# A fitted model's guesses for possibly hypothetical materials

Compound & Symmetry & Case & Theory & Remark & Result \\
\hline
amorphous tellurium titanium oxide (Ti/(Te+Ti) = 0.25) & - & - & ML-r²SCAN+rVV10 & a learned potential made the glass & mass density (ρ) 5.19 g/cc \\
amorphous Al-Si-Y-O-N (cation ratio Al:Si:Y = 43:37:20, N/(N+O) = 0.41) & - & - & ML-r2SCAN meta-GGA & a learned potential made the glass & ε(0) 10.7 \\
Na3Cu3TeS2 & I-42m & (110) surface & ML-r2SCAN meta-GGA & - & valence band maximum below the vacuum level 3.54 eV \\
Cd$_{4}$KSb$_{2}$As & No. 7 & - & ML-r2SCAN meta-GGA & - & predicted band gap 0.21 eV \\
thallium bromide (110)/BiAlO$_{3}$(11$\bar{2}$0) heterojunction & - & - & ML-r²SCAN+rVV10 with HSE06 band edges & - & valence band offset ΔE$_{v}$ (positive if lower in BiAlO$_{3}$) 1.06 eV \\
TiBi$_{2}$MnO$_{6}$ & No. 146 & - & ML-r²SCAN+U and HSE06 & - & high-frequency dielectric constant 5.66 \\
Zr10In10Sn3Bi15 & P4/nmm & - & ML-r²SCAN+rVV10 & - & modulus of rigidity 37.0 GPa \\
Ag$_{2}$Sc & No. 194 & (0001) facet & ML-r2SCAN meta-GGA & - & specific surface energy 1.19 J m-2 \\
Hf3Zr on amorphous Al2O3 & - & - & ML-r2SCAN meta-GGA & a learned potential made the glass; this method failed a lab check & WF_eff 3.67 eV \\
WY$_{2}$BaTe$_{6}$ & No. 11 & - & ML-r2SCAN meta-GGA & - & predicted band gap 0.00 eV \\
C$_{19}$H$_{11}$NO$_{2}$ & No. 7 & - & ML-r²SCAN+rVV10 & - & conduction-band effective mass 5.4 mₑ \\
K3Er2Si2P5O16 & P31m & - & ML-r2SCAN meta-GGA & - & bulk modulus K 58 GPa \\